Surrogate-model predictions

* BeO, F_O + V_O complex carrying total charge +1, wurtzite: ML-r2SCAN migration barrier 4.76 eV
* GaAs in F-43m, interstitial Te diffusion, zinc-blende, charge -2: ML-predicted HSE06 migration energy 1.08 eV
* HfO2, -1 state of the Mn_Hf–V_Hf complex, monoclinic: estimated r2SCAN migration barrier 2.95 eV
* In2O3, 0 state of C substituting O and migrating via a O vacancy, bixbyite: ML-estimated r2SCAN migration barrier 1.98 eV
* 4H-SiC, +2 state of Ca substituting Si and migrating via a Si vacancy: ML-r2SCAN migration barrier 4.92 eV
* Ga2O3, interstitial Br atom in charge state +3, β-phase: estimated r2SCAN migration energy 0.72 eV
* C in Fd-3m, iodine migration by the vacancy mechanism, diamond-cubic, on C's site, paired with a vacancy of C, charge +1: estimated HSE06 migration enthalpy 10.49 eV
* SiO2 in P3221, As interstitial, q = +3, α-quartz: ML-estimated HSE06 long-range migration barrier 0.59 eV
* GeO2 in P42/mnm, +2 state of the interstitial Ca atom, rutile: ML-predicted r2SCAN long-range migration barrier 0.41 eV
* ZnS in F-43m, Hf on interstitial sites in charge state +2, zinc-blende: estimated r2SCAN migration barrier 1.41 eV
* SiGe in F-43m, diffusing C interstitials, q = +2, ordered zinc-blende: ML-HSE06 kinetic barrier to long-range diffusion 0.88 eV
* LiTaO3, interstitial Sb atoms with charge +1, rhombohedral: ML-estimated r2SCAN diffusion barrier 1.04 eV
* La2O3 in P-3m1, Zr migration by the interstitial mechanism, hexagonal, charge 0: estimated r2SCAN migration barrier 1.06 eV
* AlAs, mobile interstitial W [0], zinc-blende: ML-HSE06 long-range migration barrier 1.8 eV
* ZrO2 in P42/nmc, diffusing Cu interstitials in charge state 0, tetragonal: estimated r2SCAN migration barrier 1.38 eV
* GaP in F-43m, Ta_i with charge +1, zinc-blende: ML-estimated HSE06 kinetic barrier to long-range diffusion 1.45 eV
* CdTe in F-43m, interstitial Cr atoms in the +1 charge state, zinc-blende: ML-r2SCAN migration barrier 0.47 eV
* Y3Al5O12 in Ia-3d, Ru on interstitial sites [+3], garnet: surrogate r2SCAN energy barrier for diffusion (excluding formation) 1.36 eV
* hcp Ru, Al_Ru–V_Ru complex: ML-r2SCAN migration enthalpy 2.13 eV
* zinc-blende ZnSe, C(i) in the -1 charge state: surrogate HSE06 hopping barrier for long-range diffusion 0.96 eV
* Si in Fd-3m, vacancy-mediated Be diffusion, diamond-cubic, on Si's site, paired with a vacancy of Si, charge 0: surrogate r2SCAN kinetic barrier to long-range diffusion 1.65 eV
* GaSb in F-43m, mobile interstitial S in charge state +2, zinc-blende: estimated HSE06 long-range migration barrier 1.1 eV
* TiO2, W(i) with charge +2, rutile: estimated r2SCAN energy barrier for diffusion (excluding formation) 1.86 eV
* bixbyite Y2O3, Co_i with charge 0: surrogate r2SCAN hopping barrier for long-range diffusion 0.79 eV